Surrogate-model predictions

At the ML-r2SCAN+rVV10 level, Ni(001) on TaN(10−10) (tungsten carbide structure) (remark: this method has passed no lab check, and failed one on pairs that react) shows a work of separation of 3.1 J/m². According to ML-r2SCAN+rVV10, R-3m Bi2Te2S(0001) on Fm-3m SrF2(111) has a work of separation of 0.26 J/m². According to ML-r2SCAN+rVV10, Ti (10-10) [P6_3/mmc] on a PbTe (100) [Fm-3m] substrate (remark: this method failed a lab check: work of separation) has a work of separation of 2.19 J/m². According to ML-r2SCAN+rVV10, HgCdTe2 (112) [P-4m2] [zincblende (110)] on a BaHBr (001) [P4/nmm] substrate has a work of separation of 0.2 J/m². According to ML-r2SCAN+rVV10, LaZn5 (11-21) [P6/mmm] on a CaTi2O4 (010) [Cmcm] substrate has a work of separation of 1.71 J/m². At the ML-r2SCAN+rVV10 level, ScRh3 (110) [Pm-3m] on a NiS (02-21) [R3m] substrate shows a work of separation of 3.09 J/m². At the ML-r2SCAN+rVV10 level, LaNi2 (100) [Fd-3m] on a Ta3AlC2 (0001) [P6_3/mmc] substrate shows a work of separation of 3.8 J/m². According to ML-r2SCAN+rVV10, Th (111) [Fm-3m] on a HfO2 (111) [Fm-3m] substrate (remark: this method failed a lab check: work of separation) has a work of separation of 1.94 J/m². According to ML-r2SCAN+rVV10, Pt3Si (11-1) [C2/m] on a LiRhO2 (10-14) [R-3m] substrate (remark: this method failed a lab check: work of separation) has a work of separation of 2.09 J/m². At the ML-r2SCAN+rVV10 level, Fm-3m Au(100) on P63/mcm Zr5Al3C(10-11) shows a work of separation of 3.5 J/m². At the ML-r2SCAN+rVV10 level, Po (100) [Pm-3m] on a GdTaO4 (001) [P2/c] substrate (remark: this method failed a lab check: work of separation) shows a work of separation of 0.33 J/m². At the ML-r2SCAN+rVV10 level, Y5Si3 (10-10) [P6_3/mcm] on a Sn (101) [I4_1/amd] substrate shows a work of separation of 2.33 J/m². At the ML-r2SCAN+rVV10 level, Co (10-10) [P6_3/mmc] on a Zr5Si3 (10-11) [P6_3/mcm] substrate shows a work of separation of 3.85 J/m². At the ML-r2SCAN+rVV10 level, LaPb3 (100) [Pm-3m] on a LaCd (100) [Pm-3m] substrate shows a work of separation of 1.93 J/m². At the ML-r2SCAN+rVV10 level, Ta (100) [Im-3m] on a CoSn2 (100) [I4/mcm] substrate shows a work of separation of 2.92 J/m². At the ML-r2SCAN+rVV10 level, Ti3SiC2 (0001) [P6_3/mmc] on a Ta2N (10-10) [P-31m] substrate shows a work of separation of 4.19 J/m². According to ML-r2SCAN+rVV10, P63/mmc Ti2GaC(0001) on Pnma Ir2Si(001) has a work of separation of 5.37 J/m². At the ML-r2SCAN+rVV10 level, Na (111) [Im-3m] on a W2C (010) [Pbcn] substrate shows a work of separation of 1.88 J/m². At the ML-r2SCAN+rVV10 level, SiC2N4 (100) [Pn-3m] on an YN (100) [Fm-3m] substrate shows a work of separation of 0.99 J/m². According to ML-r2SCAN+rVV10, SmRh (111) [Pm-3m] on a CaMg2Bi2 (10-11) [P-3m1] substrate (remark: this method failed a lab check: work of separation) has a work of separation of 1.68 J/m². At the ML-r2SCAN+rVV10 level, PbTi3O7 (001) [P2_1/m] on a BN (0001) [P6_3/mmc] substrate shows a work of separation of 0.38 J/m². At the ML-r2SCAN+rVV10 level, HfRu (111) [Pm-3m] on an YbIn (111) [Pm-3m] substrate shows a work of separation of 3.44 J/m². According to ML-r2SCAN+rVV10, Cu3Au(111) on TiSi(110) (FeB structure) (remark: this method has passed no lab check, and failed one on pairs that react) has a work of separation of 2.84 J/m². According to ML-r2SCAN+rVV10, Cmcm TiSi2(010) on Fm-3m Co2FeAl(111) has a work of separation of 4.86 J/m². According to ML-r2SCAN+rVV10, NbSe2 (0001) [P6_3/mmc] on a V3Si (110) [Pm-3n] substrate has a work of separation of 2.55 J/m². At the ML-r2SCAN+rVV10 level, Ru5Si3 (010) [Pbam] on a BaAg2 (011) [Imma] substrate shows a work of separation of 2.12 J/m². According to ML-r2SCAN+rVV10, SrAu2O4 (112) [I4_1/a] on an InGaSb2 (100) [P-4m2] [zincblende (110)] substrate has a work of separation of 2.18 J/m². At the ML-r2SCAN+rVV10 level, SrCaGe (001) [Pnma] on an AlGaN2 (100) [Pmc2_1] [wurtzite (11-20)] substrate shows a work of separation of 1.19 J/m². According to ML-r2SCAN+rVV10, P63/mmc Sm(0001) on Pm-3m YAg(110) has a work of separation of 2.05 J/m². At the ML-r2SCAN+rVV10 level, Pt (111) [Fm-3m] on a Te2O5 (001) [P2_1] substrate (remark: this method failed a lab check: work of separation) shows a work of separation of 1.16 J/m². At the ML-r2SCAN+rVV10 level, MoTe2 (001) [P2_1/m] on a PbSe (110) [Fm-3m] substrate (remark: this method failed a lab check: work of separation) shows a work of separation of 0.39 J/m². At the ML-r2SCAN+rVV10 level, Im-3m Nb(110) on P-3m1 Li2CeP2(0001) (remark: this method failed a lab check: work of separation) shows a work of separation of 2.02 J/m².